# Approximate values from a learned model for possibly hypothetical materials (not first-principles results)

We ran ML-r2SCAN on Y12Ni6P in Im-3, No. 204 and found that its negative of the ratio of the real to the imaginary part of the permittivity at 633 nm is 0.04.

When Y4GaSn in C2/c, No. 15 is calculated with ML-r2SCAN, the negative of the ratio of the real to the imaginary part of the permittivity at 633 nm is 0.05.